Estimated by a model fitted to DFT

We ran ML-predicted r2SCAN+rVV10 on HfGeTe4(010) with a SnTe(110) overlayer and found that its work per unit area to separate the interface into two free surfaces is 0.23 J/m^2.